All values below are estimates from a machine-learned model of what the named method would give, not calculations or measurements. Some random noise has been added.

ML-estimated hybrid DFT (HSE06) pair binding energy (positive = bound) for neutral defects for a pair made of Ag substituting for Y and Sr substituting for Y in cubic yttrium oxide (Ia-3): 0.23 eV.
If you need the binding energy (drop in energy from two distant neutral defects to one neutral pair) for the O-on-Se substitution immediately neighbouring the H_Se substitutional defect in 1L MoSe2, ML-estimated hybrid DFT (HSE06) gives 0.27 eV.
We report the ML-estimated hybrid DFT (HSE06) binding energy for neutral pair from neutral constituents (> 0 is attractive) for the phosphorus-ruthenium pair (P_O–Ru_i) in θ-Al2O3 (C2/m) as about 5.2 eV.
The ML-estimated hybrid DFT (HSE06) value of the binding energy (positive if they attract) (between neutral defects) for the complex formed by interstitial O and a missing Sn atom (O_i–v_Sn) in rutile SnO2 is about 3.5 eV.
For bismuth on the silicon site paired with niobium on the silicon site (Bi_Si–Nb_Si) in 3C-silicon carbide, ML-estimated hybrid DFT (HSE06) gives the binding energy for neutral defects (positive means attraction) as 0.8 eV.
Applied to a phosphorus–nitrogen defect pair (P_W–N_S) in tungstenite (WS₂) (P6₃/mmc), ML-estimated hybrid DFT (HSE06) gives the association energy (positive means attraction) for neutral pair from neutral constituents as 0.29 eV.
The ML-estimated hybrid DFT (HSE06) binding energy (drop in energy from two distant neutral defects to one neutral pair) for the Au_Mo substitutional defect with Te at a site normally held by S as its nearest neighbour in 1L MoS2 is about 0.8 eV.
Within ML-estimated hybrid DFT (HSE06), the binding energy Eb for neutral defects (positive if bound) for an interstitial cobalt atom paired with an interstitial manganese atom (Coᵢ–Mnᵢ) in InGaZnO₄ (P2/m, ordered alloy) comes to 0.97 eV.
Q: What is the ML-estimated hybrid DFT (HSE06) binding energy (neutral pair from neutral constituents, energy cost of separating the pair) for Pd at an interstitial site next to Zr at an interstitial site in rhombohedral lanthanum aluminate (R-3c, rhombohedral)? A: 1.4 eV.
In this work, the complex binding energy (neutral defects, positive means attraction) for the Al_i-Mn_Hf complex in HfSiO4 (I4_1/amd, tetragonal) at the ML-estimated hybrid DFT (HSE06) level is about 7.6 eV.
